* Al(001) on W2C(111) (ζ-Fe2N structure): ML-r²SCAN+rVV10 (remark: this method failed a lab check) work of separation 3.21 J/m²
* a-ZrO₂ with a Cr₃Hf overlayer: ML-DFT-r2SCAN (remark: a learned potential made the glass) unrelaxed work of separation 3.72 J/m²
* orthorhombic SrGa₂Te₄(010)/cubic BaSnO₃(100) heterostructure, fit 3: ML-r²SCAN+rVV10 with HSE06 band edges valence offset (film less substrate) 2.20 eV
* Ca3Pr7MgNb7O32 (space group P1), at 300 K: ML-DFT-r2SCAN isotopically pure lattice thermal conductivity 2.09 W/(m K)
* non-crystalline Si₃₁.₉Mg₉.₅O₂₉.₃N₂₉.₃: ML-r²SCAN+rVV10 (remark: a learned potential made the glass) formation energy -1.97 eV/atom
* zircon-type VYO₄, substitutional N on the O site (N_{O}), in the growth that favours it most: ML-r²SCAN with HSE06 band edges (remark: further charges may be stable) formation energy with Fermi level in mid gap 2.95 eV
* (011̄8)-oriented Li₈Na₄Se₃S₁₅ surface (space group R3, rhombohedral), from the bulk band edges: ML-DFT-r2SCAN ionization energy 5.39 eV
* Nb₂Se₃ on an InAlP₂(001) substrate: ML-DFT-r2SCAN interface energy 0.71 J/m²
* LaRhPdGaAs (space group P4/nmm): ML-DFT-r2SCAN predicted band gap 0.00 eV
* non-crystalline germanium-silicon-arsenic-selenium (16 at.% Ge, 5 at.% Si, 30 at.% As and 49 at.% Se): ML-r²SCAN+rVV10 (remark: a learned potential made the glass) density 4.28 g/cm³
* Ca₂Cs₃I₂Br₅ (space group I4/mmm, tetragonal): ML-DFT-r2SCAN bulk modulus 16.1 GPa
* cubic KCl(100)/orthorhombic Bi₂SiO₅(110) heterostructure: ML-r²SCAN+rVV10 with HSE06 band edges valence offset (film less substrate) -0.96 eV
* amorphous As40Al36Ba24 oxide: ML-r²SCAN+rVV10 (remark: a learned potential made the glass) formation energy -2.59 eV/atom
* Cr2Al5IrO12 (space group R3), (0001) surface: ML-DFT-r2SCAN surface energy 1.75 J/m2
* (011̄1)-oriented Cd₂CN₂F₂ surface (space group P3̄m1, trigonal): ML-r²SCAN+rVV10 ionization energy 5.80 eV
* CaSrSi (space group Pnma, orthorhombic), substitutional Yb on the Ca site (YbCa): ML-r²SCAN with HSE06 band edges (remark: further charges may be stable) transition level above valence band (+1/0) 0.15 eV
* orthorhombic Cu₂SnTe₃(010) deposited on polar orthorhombic ZrO₂(110): ML-r²SCAN+rVV10 (remark: this method failed a lab check) work of separation 0.58 J/m²
* IrGe on SiGe(001): ML-DFT-r2SCAN interface energy 0.56 J/m²
* Cr₃Te₂SeO₃ (space group Fmmm, orthorhombic): ML-DFT-r2SCAN (remark: without LO-TO splitting) highest zone-center phonon frequency 561 cm-1
* amorphous Co71P15B14: ML-DFT-r2SCAN (remark: a learned potential made the glass) density 7.90 g/cm³
* Tl in Cu at 750 K: ML-DFT-r2SCAN free energy of segregation to grain boundaries -0.73 eV
* PtInPd₄Mn₂ (space group R3̄m, rhombohedral): ML-DFT-r2SCAN shear modulus 52 GPa
* Y3Au3Sb4 (space group I-43d), Ba on Sb's site, in the growth that favours it most: ML-r²SCAN with HSE06 band edges (remark: further charges may be stable) formation energy with Fermi level in mid gap 3.76 eV
* Au (space group Fm-3m), dilute Fe solute: ML-DFT-r2SCAN heat of solution from its element 0.48 eV
* MgCd₃Se₄ (space group P4̄3m, cubic), neutral Mg vacancy (VMg), Mg-rich: ML-r²SCAN+rVV10 formation energy 5.41 eV
* Ga₄InSb₅ (space group Imm2, orthorhombic), Sb-on-In antisite defect (SbIn): ML-DD-RSH-CAM (remark: further charges may be stable) transition level above valence band (+1/0) 0.62 eV
* (0001)-oriented Sr₄BaO₅ surface (space group P3̄m1, trigonal): ML-DFT-r2SCAN surface energy 0.87 J/m2
* AuIrTa (space group Imm2, orthorhombic): ML-DFT-r2SCAN predicted band gap 0.00 eV
* Sb₃BO₆ (space group P1̄, triclinic), substitutional Br on the O site (BrO): ML-DFT-HSE06 (remark: further charges may be stable) transition level above valence band (+1/0) 2.84 eV
* cubic CaSe(100)/cubic ZrO₂(111) heterostructure: ML-r²SCAN+rVV10 with HSE06 band edges valence offset (film less substrate) 2.59 eV
* (100)-oriented Os₃Re₆Mo surface (space group Amm2, orthorhombic): ML-RPBE adsorption energy of O by RPBE -0.80 eV
* non-crystalline Te₂₄.₈La₅Nb₃.₇O₆₆.₄: ML-r²SCAN with HSE06's shift (remark: a learned potential made the glass; this method failed a lab check) predicted Tauc gap 3.68 eV